Predictions of a model fitted to DFT for materials that may not exist.

| formula | method | remark | Young's modulus [GPa] |
|---|---|---|---|
| amorphous In₂₁Sb₃Se₇₆ | ML-r2SCAN+rVV10 | a learned potential made the glass | 22.8 |
| amorphous Si₀.₇₉B₀.₁₄Zr₀.₀₇O₁.₉₃ | ML-r2SCAN+rVV10 | a learned potential made the glass | 58 |
| amorphous Ga₆₉N₁₈Si₁₃ (2.456 g/cc) | ML-r2SCAN+rVV10 | a learned potential made the glass | 118 |
| amorphous B₂₁Mo₅₉P₂₀ | ML-r²SCAN | a learned potential made the glass; the modulus is about 15% above a fully relaxed glass's | 217 |
| amorphous B₉Co₂₁Fe₆₃Zr₇ | ML-r²SCAN | a learned potential made the glass; the modulus is about 15% above a fully relaxed glass's | 146 |
| amorphous Ga₁₂Ge₇Si₃₉Te₄₂ | ML-r2SCAN+rVV10 | a learned potential made the glass | 39.9 |
| amorphous Sb75Ga17Ge8 oxide | ML-r2SCAN+rVV10 | a learned potential made the glass | 81 |
| amorphous Ti₀.₉₁Ba₀.₀₉OxNy (N/(N+O) = 0.39) | ML-r2SCAN+rVV10 | a learned potential made the glass | 137 |
| amorphous Si₀.₆₆Ca₀.₃₄OxNy (N/(N+O) = 0.3) | ML-r2SCAN+rVV10 | a learned potential made the glass | 99 |
| amorphous Si₀.₄₉Y₀.₃₅Sr₀.₁Sc₀.₀₆O₁.₆₉₅ | ML-r2SCAN+rVV10 | a learned potential made the glass | 87 |
| amorphous Si₀.₆₈La₀.₁₆B₀.₁₆OxNy (N/(N+O) = 0.71) | ML-r2SCAN+rVV10 | a learned potential made the glass | 145 |
| amorphous B₁₅Co₇₃Ga₄Mo₈ | ML-r²SCAN | a learned potential made the glass; the modulus is about 15% above a fully relaxed glass's | 170 |
| amorphous Si₀.₆₃Hf₀.₃₇OxNy (N/(N+O) = 0.62) | ML-r2SCAN+rVV10 | a learned potential made the glass | 164 |
| amorphous Ti39Ge37Zr24 oxide | ML-r2SCAN+rVV10 | a learned potential made the glass | 97 |
| amorphous LuOxNy (N/(N+O) = 0.77) | ML-r2SCAN+rVV10 | a learned potential made the glass | 117 |
| amorphous B64Y25Nb11 oxide | ML-r2SCAN+rVV10 | a learned potential made the glass | 71 |
| amorphous Te₀.₇₉Si₀.₂₁O₂ | ML-r2SCAN+rVV10 | a learned potential made the glass | 48.4 |
| amorphous Ca₃₉Se₃₂Sn₂₉ | ML-r2SCAN+rVV10 | a learned potential made the glass | 38.3 |
| amorphous B₂₈Co₇₀Si₂ | ML-r²SCAN | a learned potential made the glass; the modulus is about 15% above a fully relaxed glass's | 200 |
| amorphous Si₀.₂₄B₀.₂₅C₀.₃₅N₀.₁₆ (2.850 g/cc) | ML-r2SCAN+rVV10 | a learned potential made the glass | 310 |
| amorphous Co58Fe37B5 | ML-r²SCAN | a learned potential made the glass; the modulus is about 15% above a fully relaxed glass's | 158 |
| amorphous B₅Fe₈₉Zr₆ | ML-r²SCAN | a learned potential made the glass; the modulus is about 15% above a fully relaxed glass's | 139 |
| amorphous Al₀.₇₈Hf₀.₁₂Si₀.₁O₁.₆₁ | ML-r2SCAN+rVV10 | a learned potential made the glass | 149 |
| amorphous Al₀.₅₂Ta₀.₂₆Ti₀.₂₂O₁.₈₇ | ML-r2SCAN+rVV10 | a learned potential made the glass | 128 |